However they are worded, all statements below give machine-learned estimates of the named method's results, not calculations or measurements. Some random noise has been added.

Here the relaxed separation energy per unit area for the W(110)/CaZrO3(001) (orthorhombic perovskite structure) junction incorporating a sheet density of 5.4e14 C atoms per cm² (remark: not checked against measurements) is given by ML-r2SCAN as 1.3 J/m2.
The entry for Pb(111) on B-ended VB2(0001) (aluminium diboride structure) with N at an areal density of 14.4 nm^-2 between them (remark: not checked against measurements) records the ML-r2SCAN work of separation (relaxed, with the impurity staying on whichever surface gives the lower energy) as 0.0 J/m².
Going by ML-r2SCAN+rVV10, the work of separation after relaxation for a film of In(101) on rock salt-type VC(001) with an amount of B equivalent to 0.89 ML at the interface (remark: this method has passed no lab check, and failed one on pairs that react) should be 1.4 J/m².
In the case of C-ended WC(0001) (tungsten carbide structure) covered first with 9.1e14 O atoms per square centimetre and then with Sn(100) (remark: not checked against measurements), the relaxed adhesion energy (work per area to split the interface, minimized over which surface keeps the impurity) from ML-r2SCAN is 1.3 J/m².
The relaxed interfacial work of separation obtained with ML-r2SCAN for Na(110) deposited over 7.4 atoms of C per square nanometre on BaO(001) (rock salt structure) (remark: not checked against measurements) is 0.0 J/m2.
The ML-r2SCAN+rVV10 prediction for the interfacial work of separation of an overlayer of Ag(111) on CaMoO4(112) (scheelite structure) with 13.1 atoms/nm² of B at the buried interface (remark: this method failed a lab check: a work of adhesion's change between two substrates) is about 0.87 J/m².
If ML-r2SCAN is used for Cu(001)/polar orthorhombic hafnia-type HfO2(110) with 4.1 P atoms per square nanometre between film and substrate (remark: not checked against measurements), the resulting film-substrate work of separation (including relaxation, with the impurity remaining on the surface where it is more stable) is 0.6 J/m2.
System: the Pd(111)/MoC(10-10) (tungsten carbide structure) interface with 4.9 N atoms per square nanometre (remark: not checked against measurements); functional: ML-r2SCAN; work of adhesion (energy per area to part the interface into relaxed surfaces, leaving the impurity where the energy is lower): about 2.3 J/m2.
We consider the Cr(110)/TaN(10-10) (tungsten carbide structure) interface after the addition of 10.5 atoms of S per square nanometre (remark: this method has passed no lab check, and failed one on pairs that react), for which the ML-r2SCAN+rVV10 relaxed separation work is 0.2 J/m².
The predicted film-substrate work of separation (including relaxation, with the impurity remaining on the surface where it is more stable) for the Co(0001)/fluorite-type CaF2(111) boundary decorated with 6.6e14 atoms/cm² of Cl (remark: this method failed a lab check: a work of adhesion's change between two substrates), using ML-r2SCAN+rVV10, is 0.6 J/m2.
Going by ML-r2SCAN, the relaxed work of separation (cost per unit area of detaching the film, with the impurity on the more favourable face) for the NiAl(110)/Al-ended 211 MAX-type Ti2AlC(0001) interface after the addition of O at 4.5 atoms per nm² (remark: not checked against measurements) should be 1.82 J/m2.
The ML-r2SCAN result for the relaxed film-substrate work of separation of the Co(0001)/fluorite-type CaF2(111) boundary decorated with 3.9 atoms of N per square nanometre (remark: not checked against measurements) is about 0.31 J/m2.
With ML-r2SCAN, the relaxed work of adhesion for the Ru(0001)/molybdite-type MoO3(100) junction incorporating 5.2e14 S atoms per square centimetre (remark: not checked against measurements) is about 0.18 J/m2.
Turning to an interface holding an amount of N equivalent to 0.33 ML between Cu3Au(111) and MgO(001) (rock salt structure) (remark: not checked against measurements), the ML-r2SCAN relaxed work of adhesion amounts to 0.2 J/m2.
What does ML-r2SCAN give for the relaxed adhesion energy (work per area to split the interface, minimized over which surface keeps the impurity) of the Cu(001)/HfO2(-111) (baddeleyite structure) boundary decorated with Zr at a coverage of 0.43 ML (remark: not checked against measurements)? about 1.9 J/m2.
Question: For TiN(001) deposited over B at a coverage of 0.58 ML on SiO2(0001) (quartz structure) (remark: this method failed a lab check: a work of adhesion's change between two substrates), what is the separation energy per unit area (after relaxation, impurity kept on the side that minimizes the energy) in ML-r2SCAN+rVV10? Answer: 0.3 J/m2.
